Values estimated by a neural network

CoFe2TeSe2 in Pmmn, #59, v_Fe
functional: ML-DFT-HSE06
remark: further charges may be stable
transition level above valence band (0/-1): 0.62 eV

film of Ta0.6In0.4O2.1 on 4H-SiC
functional: ML-r²SCAN with hybrid band edges
remark: a learned potential made the glass; this method failed a lab check
electron barrier: -0.22 eV